# Properties predicted by machine learning for materials that may not exist

With ML-r2SCAN, we obtain for intermetallic LaAu₃Ag₃ (space group #59) an average linear thermal expansion coefficient at room temperature of 18.2 ×10⁻⁶ K⁻¹.

Calculations on the indium tin carbide In₃SnC (space group #221) with ML-r2SCAN yield an average linear thermal expansion coefficient at room temperature of 16.9 ×10⁻⁶ K⁻¹.

Calculations on the strontium gold rhodium oxide Sr₂AuRhO₆ (space group #12) with ML-r2SCAN+rVV10, quasi-harmonic to first order yield a r²SCAN orientation-averaged coefficient of linear thermal expansion at room temperature of 7.5 ×10⁻⁶ K⁻¹.

With ML-r2SCAN, quasi-harmonic to first order, we obtain for PmTiSbO6 (space group P312) a r²SCAN orientation-averaged coefficient of linear thermal expansion at room temperature of 5.1 ×10⁻⁶ K⁻¹.

With ML-r2SCAN, we obtain for Y₂SnSbSe₃ (space group #194) an average linear thermal expansion coefficient at room temperature of 12.2 ×10⁻⁶ K⁻¹.

Calculations on ZnSiAsP (space group #24) with ML-r2SCAN, quasi-harmonic to first order yield a r²SCAN orientation-averaged coefficient of linear thermal expansion at room temperature of 5.9 ×10⁻⁶ K⁻¹.

With ML-r2SCAN, we obtain for intermetallic Y₂AgZn₅ (space group #63) an average linear thermal expansion coefficient at room temperature of 16.4 ×10⁻⁶ K⁻¹.

With ML-r2SCAN, quasi-harmonic to first order, we obtain for Sr₃Ga₂(SeO₃)₆ (space group #9) a r²SCAN orientation-averaged coefficient of linear thermal expansion at room temperature of 11.4 ×10⁻⁶ K⁻¹.

Calculations on the zinc gallium chromium oxide ZnGaCrO₄ (space group #74) with ML-r2SCAN+U yield an average linear thermal expansion coefficient at room temperature of 5.7 ×10⁻⁶ K⁻¹.

With ML-r2SCAN+rVV10, quasi-harmonic to first order, we obtain for Bi3GeSe6 (space group R3) a r²SCAN orientation-averaged coefficient of linear thermal expansion at room temperature of 13.8 ×10⁻⁶ K⁻¹.

Calculations on intermetallic Ni₂In₃ (space group #164) with ML-r2SCAN yield an average linear thermal expansion coefficient at room temperature of 13.9 ×10⁻⁶ K⁻¹.

With ML-r2SCAN, we obtain for intermetallic FeRu₇ (space group #187) an average linear thermal expansion coefficient at room temperature of 7.2 ×10⁻⁶ K⁻¹.

Calculations on TaNb₄GeC₄ (space group #12) with ML-r2SCAN, quasi-harmonic to first order yield a r²SCAN orientation-averaged coefficient of linear thermal expansion at room temperature of 6.2 ×10⁻⁶ K⁻¹.

With ML-r2SCAN+rVV10, quasi-harmonic to first order, we obtain for CsDyHgTe3 (space group P212121) a r²SCAN orientation-averaged coefficient of linear thermal expansion at room temperature of 19.6 ×10⁻⁶ K⁻¹.

Calculations on SeO3 (space group R-3c) with ML-r2SCAN yield an average linear thermal expansion coefficient at room temperature of 11.0 ×10⁻⁶ K⁻¹.

Calculations on the lithium tantalum selenide Li₃TaSe₄ (space group #15) with ML-r2SCAN yield an average linear thermal expansion coefficient at room temperature of 28.4 ×10⁻⁶ K⁻¹.

Calculations on Yb₃FeSi₁₀B (space group #139) with ML-r2SCAN, quasi-harmonic to first order yield a r²SCAN orientation-averaged coefficient of linear thermal expansion at room temperature of 10.5 ×10⁻⁶ K⁻¹.

With ML-r2SCAN, quasi-harmonic to first order, we obtain for intermetallic FeRu₃ (space group #187) a r²SCAN orientation-averaged coefficient of linear thermal expansion at room temperature of 8.3 ×10⁻⁶ K⁻¹.

Calculations on Ti₂Ge₂O₇ (space group #12) with ML-r2SCAN, quasi-harmonic to first order yield a r²SCAN orientation-averaged coefficient of linear thermal expansion at room temperature of 3.6 ×10⁻⁶ K⁻¹.

With ML-r2SCAN, quasi-harmonic to first order, we obtain for Nd₆Nb₂C₄I₂Cl₃ (space group #160) a r²SCAN orientation-averaged coefficient of linear thermal expansion at room temperature of 11.5 ×10⁻⁶ K⁻¹.

Calculations on Ta4Al2Bi7NO22 (space group Cc) with ML-r2SCAN, quasi-harmonic to first order yield a r²SCAN orientation-averaged coefficient of linear thermal expansion at room temperature of 8.0 ×10⁻⁶ K⁻¹.

Calculations on Ni4Sb3Te2 (space group P-6m2) with ML-r2SCAN, quasi-harmonic to first order yield a r²SCAN orientation-averaged coefficient of linear thermal expansion at room temperature of 14.6 ×10⁻⁶ K⁻¹.

Calculations on Al₁₂InSi₆As₁₃ (space group #129) with ML-r2SCAN yield an average linear thermal expansion coefficient at room temperature of 5.8 ×10⁻⁶ K⁻¹.

Calculations on ordered HfV₅Si₀.₅Ge₀.₅As₄ (space group #51) with ML-r2SCAN, quasi-harmonic to first order yield a r²SCAN orientation-averaged coefficient of linear thermal expansion at room temperature of 9.7 ×10⁻⁶ K⁻¹.